Estimated by a model fitted to DFT

{"compound": "GeO2", "space_group": "P42/mnm", "system": "Co_int carrying total charge +1, rutile", "method": "ML-estimated HSE06", "migration energy [eV]": 0.54}